# Properties predicted by machine learning for known or invented materials

| crystal | symmetry | case | functional | heat capacity weighted anharmonic linewidth percent of frequency |
|---|---|---|---|---|
| As2CaLa2Se8Sn | C2/m, monoclinic | T = 300 K | ML-r2SCAN+rVV10 | 4.46 |
| KV2SbO8 | Pnma | at 300 K | ML-r2SCAN | 4.96 |
| radium copper oxide (Ra2Cu3O5) | Cmmm, orthorhombic | T = 300 K | ML-r2SCAN | 3.01 |
| Ca3NO3Y | I-42m, tetragonal | T = 300 K | ML-r2SCAN | 2.20 |
| barium vanadium sulfide (BaV4S8) | R3m, rhombohedral | T = 300 K | ML-r2SCAN+rVV10 | 1.57 |
| AsBiS3 | Pna21, orthorhombic | T = 300 K | ML-r2SCAN | 4.62 |
| As4NbO11Ta | Imm2, orthorhombic | T = 300 K | ML-r2SCAN | 4.78 |
| silver cobalt scandium oxide (Ag2CoScO4) | P-3m1, trigonal | T = 300 K | ML-r2SCAN+U | 0.97 |
| B(CO3)(OH) | P212121, orthorhombic | T = 300 K | ML-r2SCAN | 2.30 |
| YBi2O4Cl | P21 | at 300 K | ML-r2SCAN | 2.98 |
| CoHfO6Sb | P42nm, tetragonal | T = 300 K | ML-r2SCAN+U | 1.56 |
| thallium sodium uranium sulfide (Tl2Na2US4) | I41/a, tetragonal | T = 300 K | ML-r2SCAN+rVV10 | 6.17 |